Estimated by a model fitted to DFT

When LiTl (110) [Pm3̄m] on TmAu (111) [Pm3̄m] is calculated with ML-estimated r2SCAN+rVV10, the work per unit area to separate the interface into two free surfaces is 1.6 J/m².
We ran ML-estimated r2SCAN+rVV10 on Zr₅Te₄ (100) [I4/m] on LaCd (110) [Pm3̄m] and found that its work per unit area to separate the interface into two free surfaces is 1.12 J/m².
When P63/mmc ZrNi3(0001) on Fm-3m Rh(111) is calculated with ML-estimated r2SCAN+rVV10, the work per unit area to separate the interface into two free surfaces is 5.26 J/m².
We ran ML-estimated r2SCAN+rVV10 on Fd-3m LaRu2(110) on F-43m GaSb(110) (remark: this method failed a lab check: work of separation) and found that its work per unit area to separate the interface into two free surfaces is 2.32 J/m².
We ran ML-estimated r2SCAN+rVV10 on Fd-3m YPt2(100) on P63/mmc Ru(10-11) and found that its work per unit area to separate the interface into two free surfaces is 3.69 J/m².
We ran ML-estimated r2SCAN+rVV10 on NbPd₃ (112) [I4/mmm] on Nb₃Sn (110) [Pm3̄n] and found that its work per unit area to separate the interface into two free surfaces is 4.3 J/m².
We ran ML-estimated r2SCAN+rVV10 on NbPd₃ (001) [I4/mmm] on Nb₃Sn (110) [Pm3̄n] and found that its work per unit area to separate the interface into two free surfaces is 4.63 J/m².
We ran ML-estimated r2SCAN+rVV10 on SrIn₂O₄ (001) [Pnma] on BaS₃ (001) [P4̄2₁m] and found that its work per unit area to separate the interface into two free surfaces is 0.87 J/m².
When ZrAl₃ (001) [I4/mmm] on Ti₃B₄ (001) [Immm] is calculated with ML-estimated r2SCAN+rVV10, the work per unit area to separate the interface into two free surfaces is 2.74 J/m².
When Fm-3m ScAs(100) on Pbam Ru5Si3(010) is calculated with ML-estimated r2SCAN+rVV10, the work per unit area to separate the interface into two free surfaces is 2.5 J/m².
We ran ML-estimated r2SCAN+rVV10 on Pm-3m ScPd3(100) on Pc Ag2ZnSiS4(010) (remark: this method failed a lab check: work of separation) and found that its work per unit area to separate the interface into two free surfaces is 1.66 J/m².
We ran ML-estimated r2SCAN+rVV10 on CaTi₂O₄ (001) [Cmcm] on GdAlO₃ (001) [Pnma] (remark: this method failed a lab check: work of separation) and found that its work per unit area to separate the interface into two free surfaces is 1.89 J/m².